{"formula": "Pt(111)/PdSe2 monolayer contact", "xc": "ML-r2SCAN+rVV10", "unrelaxed work of separation W_sep [J m⁻²]": 1.78}
{"formula": "Cu(110)/ZrS2 monolayer contact", "xc": "ML-r2SCAN+rVV10", "unrelaxed work of separation W_sep [J m⁻²]": 1.32}
{"formula": "Cd(10-10)/BiOBr monolayer contact", "xc": "ML-r2SCAN+rVV10", "unrelaxed work of separation W_sep [J m⁻²]": 0.28}
{"formula": "Ir(111)/TiS3 monolayer contact", "xc": "ML-r2SCAN+rVV10", "unrelaxed work of separation W_sep [J m⁻²]": 2.11}
{"formula": "monolayer PtTe2 on AuAl2(111)", "xc": "ML-r2SCAN+rVV10", "unrelaxed work of separation W_sep [J m⁻²]": 0.92}
{"formula": "Ag(111)/SnSe monolayer contact", "xc": "ML-r2SCAN+rVV10", "unrelaxed work of separation W_sep [J m⁻²]": 0.88}
{"formula": "monolayer MoS2 on Tl(10-10)", "xc": "ML-r2SCAN+rVV10", "unrelaxed work of separation W_sep [J m⁻²]": 0.45}
{"formula": "Ir(100)/Bi2Te3 monolayer contact", "xc": "ML-r2SCAN+rVV10", "unrelaxed work of separation W_sep [J m⁻²]": 2.86}
{"formula": "Pb(111)/arsenene monolayer contact", "xc": "ML-r2SCAN+rVV10", "unrelaxed work of separation W_sep [J m⁻²]": 0.41}
{"formula": "monolayer GeS on Al(111)", "xc": "ML-r2SCAN+rVV10", "unrelaxed work of separation W_sep [J m⁻²]": 0.58}
{"formula": "monolayer GaTe on RuO2(110)", "xc": "ML-r2SCAN+rVV10", "unrelaxed work of separation W_sep [J m⁻²]": 0.40}
{"formula": "NiAl(110)/SnSe2 monolayer contact", "xc": "ML-r2SCAN+rVV10", "unrelaxed work of separation W_sep [J m⁻²]": 4.49}
{"formula": "monolayer MoS2 on Rh(110)", "xc": "ML-r2SCAN+rVV10", "unrelaxed work of separation W_sep [J m⁻²]": 1.90}
{"formula": "Ti(10-10)/HfSe2 monolayer contact", "xc": "ML-r2SCAN+rVV10", "unrelaxed work of separation W_sep [J m⁻²]": 2.50}
{"formula": "Zn(10-10)/Sb2Te3 monolayer contact", "xc": "ML-r2SCAN+rVV10", "unrelaxed work of separation W_sep [J m⁻²]": 0.45}
{"formula": "CoSi2(111)/BiOI monolayer contact", "xc": "ML-r2SCAN+rVV10", "unrelaxed work of separation W_sep [J m⁻²]": 0.28}